Surrogate-model predictions

According to ML-estimated hybrid DFT (HSE06), Mn on Zr's site next to W on Zr's site in HfZrO4 [Pc] (an ordered alloy) (remark: shallow levels aren't counted) has a (-1/-2) double acceptor level above the valence band of 3.95 eV.
At the ML-predicted hybrid DFT (HSE06) level, barium diffusing interstitially in Ge1 O2 [P4_2/mnm, No. 136] (rutile, +2 charge state) shows a migration barrier of 1.73 eV.